Properties predicted by machine learning (not first-principles results).

compound; space group; functional; result
ordered YGa0.5Al0.5; P4/mmm; ML-r²SCAN; reflectivity for light of wavelength 550 nm 62 %
YMg(100) (Pm-3m) with a Nb2GaC(0001) (P6_3/mmc) overlayer; -; ML-r2SCAN+rVV10; minimum atom–atom distance between film and substrate 2.9 angstrom
CeNiIn2; Cmcm; ML-r²SCAN; logarithmic volume derivative of the magnetic moment 0.6
Ba5Sc35Al8Fe32; P4/mmm; ML-r²SCAN; λ at the reflectance dip 504 nm